Machine-learning estimates, not calculations

Calculations on the MnPd(001)/HfSiO4(101) interface with ML-r²SCAN+rVV10 (remark: this method failed a lab check: work of separation) yield a work of interfacial separation of 1.5 J m⁻². Calculations on the SrMg(110)/InGaP2(100) [zincblende (110)] interface with ML-r²SCAN+rVV10 (remark: this method failed a lab check: work of separation) yield a work of interfacial separation of 1.97 J m⁻². Calculations on the ZrTe2(0001)/HfS2(0001) interface with ML-r²SCAN+rVV10 (remark: this method failed a lab check: work of separation) yield a work of interfacial separation of 0.25 J m⁻². With ML-r²SCAN+rVV10, we obtain for the LaMg3(100)/HfW2(100) interface a work of interfacial separation of 3.36 J m⁻². Calculations on the B13C2(0001)/MgB9N(0001) interface with ML-r²SCAN+rVV10 (remark: this method failed a lab check: work of separation) yield a work of interfacial separation of 4.51 J m⁻². With ML-r²SCAN+rVV10, we obtain for the HfSi(001)/W5Si3(110) interface a work of interfacial separation of 3.66 J m⁻². With ML-r²SCAN+rVV10, we obtain for Pt(111) bonded to WC-terminated W2C(110) (ζ-Fe2N type) (remark: this method has passed no lab check, and failed one on pairs that react) a work of separation (WoS) of 4.62 J m⁻². Calculations on the Cu2HgSiTe4(110)/RbN3(112) interface with ML-r²SCAN+rVV10 yield a work of interfacial separation of 0.46 J m⁻². With ML-r²SCAN+rVV10, we obtain for the CoGe(110)/LaH2(111) interface a work of interfacial separation of 2.18 J m⁻². Calculations on the HfIr3(100)/PtGeSe(010) interface with ML-r²SCAN+rVV10 (remark: this method failed a lab check: work of separation) yield a work of interfacial separation of 2.71 J m⁻². With ML-r²SCAN+rVV10, we obtain for Fm-3m K2Te(110) on Pnma PbBi2S4(001) a work of interfacial separation of 0.48 J m⁻². Calculations on the In(101)/LaH2(110) interface with ML-r²SCAN+rVV10 yield a work of interfacial separation of 1.3 J m⁻². With ML-r²SCAN+rVV10, we obtain for CuPd(110) bonded to Ti-terminated Ti2AlN(0001) (211 MAX type) (remark: this method has passed no lab check, and failed one on pairs that react) a work of separation (WoS) of 4.99 J m⁻². Calculations on the Nb3B4(101)/Os(0001) interface with ML-r²SCAN+rVV10 yield a work of interfacial separation of 5.14 J m⁻². With ML-r²SCAN+rVV10, we obtain for the Pt2Te3(0001)/HfW2(111) interface a work of interfacial separation of 2.5 J m⁻². Calculations on the TiH2(101)/AgCd2GaS4(110) interface with ML-r²SCAN+rVV10 (remark: this method failed a lab check: work of separation) yield a work of interfacial separation of 0.74 J m⁻². Calculations on the RuO2(110)/cubic GeTe(110) interface with ML-r²SCAN+rVV10 (remark: this method failed a lab check: work of separation) yield a work of interfacial separation of 1.16 J m⁻². With ML-r²SCAN+rVV10, we obtain for the Ge2Sb2Te5(0001)/SrF2(111) interface a work of interfacial separation of 0.28 J m⁻². With ML-r²SCAN+rVV10, we obtain for the Bi2Al4O9(010)/Sb2Se3(100) interface a work of interfacial separation of 0.22 J m⁻². With ML-r²SCAN+rVV10, we obtain for the LiF(100)/Ba2HfS4(101) interface a work of interfacial separation of 0.32 J m⁻². Calculations on the Sn(110)/NiSi2(111) interface with ML-r²SCAN+rVV10 yield a work of interfacial separation of 1.49 J m⁻². Calculations on CuPd(110) bonded to KCl(110) (rock salt type) with ML-r²SCAN+rVV10 (remark: this method failed a lab check: a work of adhesion's change between two substrates) yield a work of separation (WoS) of 0.63 J m⁻². Calculations on Y(0001) bonded to BaWO4(101) (scheelite type) with ML-r²SCAN+rVV10 (remark: this method failed a lab check: a work of adhesion's change between two substrates) yield a work of separation (WoS) of 0.99 J m⁻². Calculations on La(001) bonded to BaO-terminated BaSnO3(001) (cubic perovskite type) with ML-r²SCAN+rVV10 (remark: this method failed a lab check: a work of adhesion's change between two substrates) yield a work of separation (WoS) of 1.31 J m⁻².